Machine-learning estimates, not calculations

estimated r²SCAN+rVV10 predicts that Cmcm ZrSi(001) on P63/mmc BaNiO3(10-10) (remark: this method failed a lab check: work of separation) has an ideal work of separation of 3.1 J m-2. estimated r²SCAN+rVV10 predicts that CsCl-type PrMg(100) on tetragonal FeNi(100) has an ideal work of separation of 3.2 J m-2. estimated r²SCAN+rVV10 gives tetragonal MoSi2(101) on monoclinic Y2GeO5(20-1) (remark: this method failed a lab check: work of separation) an ideal work of separation of 1.4 J m-2. estimated r²SCAN+rVV10 predicts that cubic AuZn(111) on hexagonal MoSe2(0001) (remark: this method failed a lab check: work of separation) has an ideal work of separation of 0.7 J m-2.